Rough figures, taken from calculations and perturbed at random.

This section concerns a-Ti₀.₅₀Si₀.₅₀/Si (wide contact sample 2, dopant: As_Si, plane 5, site 3, NN: 4 Si), whose electron injection barrier shift in approximate HSE06 with spin–orbit coupling is about -0.5 eV.
For Sb for Si in plane 3 (site 4, with 4 Si as neighbours) at a contact of amorphous Ti0.50Si0.50 on Si, sample 15, the electron injection barrier shift expected from approximate r2SCAN (VASP, relaxed) is about -0.53 eV.
The approximate r2SCAN (VASP, unrelaxed, k points: 4, spin orbit: False) result for the electron injection barrier shift of C for Si in plane 1 (site 2, with 3 Hf and 3 Si as neighbours) at a contact of amorphous Hf0.50Si0.50 on Si, sample 3 is 0.03 eV.
With exchange and correlation described by approximate r2SCAN (VASP, relaxed, spin orbit: False), the electron injection barrier shift for substitutional In on Si site 1 of plane 2, with 4 Si nearest neighbors, in sample 4 of an amorphous Ti₀.₃₃Si₀.₆₇ contact to Si is 0.30 eV.
Estimated electron injection barrier shift for Sn for Si in plane 1 (site 1, with 3 Ti, 2 Ge and 1 Si as neighbours) at a contact of amorphous Ti0.62(Si,Ge)0.38 on Si0.5Ge0.5, sample 3 (approximate HSE06 (VASP, unrelaxed)): about 0.08 eV.
Using approximate r2SCAN (VASP, relaxed, force limit: 0.01), we find that the electron injection barrier shift for P substituting for Ge in plane 4 (site 4, 1 Ge and 3 Si neighbors) at the a-Ti₀.₃₃(Si,Ge)0.67/Si₀.₅Ge₀.₅ interface, sample 2 is about -0.9 eV.
The electron injection barrier shift obtained with approximate HSE06 with spin–orbit coupling for P for Si in plane 2 (site 1, with 3 Ge and 1 Si as neighbours) at a contact of amorphous Ni0.50(Si,Ge)0.50 on Si0.5Ge0.5, sample 4 is about -0.1 eV.
Approximate HSE06 with spin–orbit coupling electron injection barrier shift for the Se_Ge defect coordinated to 1 Ti and 4 Ge at site 3 in plane 2 of Ge/a-Ti₀.₅₀Ge₀.₅₀ junction sample 1: -0.3 eV.
